{"compound": "Bi3AgO4Cl2", "space_group": "Amm2", "system": "neutral missing O atom, O-rich", "method": "ML-r²SCAN", "formation energy [eV]": 3.28}
{"compound": "In0.25Ga0.75As0.3125Sb0.6875/GaSb on GaAs(001)", "method": "ML-HSE06+SOC", "remark": "this method failed a lab check", "ΔE_v (In0.25Ga0.75As0.3125Sb0.6875 relative to GaSb) [eV]": -0.17}
{"compound": "(GeO2)0.811(Al2O3)0.143(MgO)0.046 glass", "method": "ML-HSE", "remark": "a learned potential made the glass", "predicted energy gap including band tails [eV]": 4.67}
{"compound": "In5CoNd", "space_group": "P4/mmm", "method": "ML-r²SCAN", "remark": "4f levels left out", "predicted E_g [eV]": 0.00}
{"compound": "Ta2TiB6", "space_group": "P6/mmm", "system": "(21-31) facet", "method": "ML-r²SCAN", "surface formation energy [J/m2]": 2.28}
{"compound": "SrTeSe2", "space_group": "Pm", "system": "F at the Se position", "method": "ML-r2SCAN+rVV10 with HSE06 band edges", "remark": "further charges may be stable", "trap level E_t − E_v (+/0) [eV]": 0.73}
{"compound": "Im-3m Na(100) on I-42d AgAlSe2(101)", "method": "ML-r2SCAN+rVV10", "remark": "this method failed a lab check", "work of interfacial separation [J/m2]": 0.95}
{"compound": "Sn3Ti2Hf3", "space_group": "P63/mcm", "system": "(10-12) facet", "method": "ML-r²SCAN", "workfunction [eV]": 4.16}
{"compound": "KMgSb", "space_group": "P4/nmm", "system": "temperature: 300", "method": "ML-r²SCAN", "κ_L (avg., isotopically pure, 300 K, r2SCAN-BTE) [W/m-K]": 3.7}
{"compound": "crystalline HfZrC2 on amorphous Al2O3", "method": "ML-r²SCAN", "remark": "a learned potential made the glass; this method failed a lab check", "effective work function [eV]": 4.47}
{"compound": "TiHf2N2", "space_group": "C2/m", "system": "(131) facet", "method": "ML-r²SCAN", "surface formation energy [J/m2]": 1.78}
{"compound": "Cu3Ge(100) [Pmmn] deposited on Y6WO12(01-12) [R-3]", "method": "ML-r2SCAN+rVV10 with HSE06 band edges", "remark": "this method failed a lab check", "E_c − E_F at the interface [eV]": 1.17}
{"compound": "calcium hypophosphite (Ca(H2PO2)2)", "space_group": "C2/c", "method": "ML-r2SCAN+rVV10", "predicted E_g [eV]": 5.99}
{"compound": "(Ta2O5)0.596(Bi2O3)0.239(TiO2)0.165 glass", "method": "ML-r2SCAN+rVV10", "remark": "a learned potential made the glass", "Young's modulus E [GPa]": 80}
{"compound": "MnZn2Se3", "space_group": "Cc", "method": "ML-r²SCAN", "optical dielectric constant": 6.20}
{"compound": "Zr10NbSb6", "space_group": "P-31m", "method": "ML-r²SCAN", "predicted E_g [eV]": 0.00}
{"compound": "amorphous Ge40Si40Mo20 oxide", "method": "ML-r²SCAN", "remark": "a learned potential made the glass", "static dielectric constant ε_0": 5.51}
{"compound": "La3AlO6", "space_group": "Cmc21", "system": "(110) surface", "method": "ML-r2SCAN+rVV10", "valence band maximum below the vacuum level [eV]": 4.83}
{"compound": "Mo2C(010) [Pbcn] deposited on Sb2Se3(100) [Pnma]", "method": "ML-r2SCAN+rVV10 with HSE06 band edges", "remark": "this method failed a lab check", "E_c − E_F at the interface [eV]": 0.67}
{"compound": "La2O3(0001) covered by W(110)", "method": "ML-r2SCAN+rVV10 with HSE06 band edges", "E_c − E_F at the interface [eV]": 1.45}
{"compound": "PbRu4Cu4Sr7O24", "space_group": "P1", "system": "(010) facet, from the bulk band edges", "method": "ML-r²SCAN", "valence band maximum below the vacuum level [eV]": 5.39}
{"compound": "Fm-3m Ni(110) on Pm-3m SrTiO3(100)", "method": "ML-r2SCAN+rVV10 with HSE06 band edges", "remark": "this method failed a lab check", "E_c − E_F at the interface [eV]": 0.44}
{"compound": "Mo3Ge/AlN(0001) metal-semiconductor junction", "method": "ML-r2SCAN with HSE06 band edges", "remark": "this method failed a lab check", "E_c − E_F at the interface [eV]": 2.35}
{"compound": "Ba3GeN2", "space_group": "P63/mmc", "system": "neutral missing Ge atom, Ge-rich", "method": "ML-r²SCAN", "formation energy [eV]": 1.58}
{"compound": "Pt2Ga13V12Ti7", "space_group": "P4mm", "method": "ML-r²SCAN", "electrical resistivity at 300 K [uOhm cm]": 76}
{"compound": "Sr3NpO6", "space_group": "R-3", "system": "Co on Np's site", "method": "ML-HSE", "remark": "further charges may be stable", "acceptor ionization energy (0/-) [eV]": 1.17}
{"compound": "(TeO2)0.73(PbO)0.27 glass", "method": "ML-r²SCAN", "remark": "a learned potential made the glass", "static dielectric constant ε_0": 22.7}
{"compound": "Ru3V", "space_group": "I4/mmm", "method": "ML-HSE", "predicted E_g [eV]": 0.00}
{"compound": "V2ZrK2O8", "space_group": "P-3", "system": "(10-10) facet", "method": "ML-r2SCAN+rVV10", "surface formation energy [J/m2]": 0.63}
{"compound": "La9Si9PtAu2", "space_group": "P-1", "method": "ML-r²SCAN", "bulk modulus [GPa]": 76}
{"compound": "Pt2Si(101) covered by Tl(0001)", "method": "ML-r2SCAN+rVV10", "remark": "this method failed a lab check", "work of separation (WoS) [J/m2]": 1.70}
{"compound": "In0.1875Ga0.8125As0.3125Sb0.6875/Al0.4375Ga0.5625Sb on GaSb(001)", "method": "ML-HSE06+SOC", "remark": "this method failed a lab check", "ΔE_c (Al0.4375Ga0.5625Sb relative to In0.1875Ga0.8125As0.3125Sb0.6875) [eV]": 0.75}